Compound	Space group	Case	Theory	Energy to exchange two nearby atoms [eV]
Sr8In2Ga14SiC2	Pm-3m	Sr and In on each other's sites, charge: 0	ML-r2SCAN meta-GGA	1.6
SrSc2Si3O10	P21/m	Sr and Sc on each other's sites, charge: 0	ML-r2SCAN meta-GGA	2.5
cobalt triphosphide	Im-3	Co/P site exchange, charge: 0	ML-r2SCAN meta-GGA	5.2
TlCrAsO6	C2	Tl/O site exchange, charge: 0	ML-r2SCAN meta-GGA	5.5
ScRuGe	P-62m	Ru/Sc site exchange, charge: 0	ML-r2SCAN meta-GGA	2.9
CdSn11Ge2Se13	Cmme	Cd/Se site exchange, charge: 0	ML-r2SCAN+rVV10	2.0
AgRhGeS4	Imma	S and Ge on each other's sites, charge: 0	ML-r2SCAN+rVV10	3.6
Cu2CdGeSe4	I-42m	Cd and Cu on each other's sites, charge: 0	ML-r2SCAN meta-GGA	0.3